Predictions of a model fitted to DFT (not simulated directly).

ML-DFT-r2SCAN run on FrAm2Cl8 [No. 12] finished: electrical resistivity times electron MFP = 144 ×10⁻¹⁶ Ω m²
ML-DFT-r2SCAN run on As2CaS4 [No. 62], evaluated at temperature T = 300 K finished: anharmonic linewidth/frequency (heat-capacity-weighted, %) = 4.14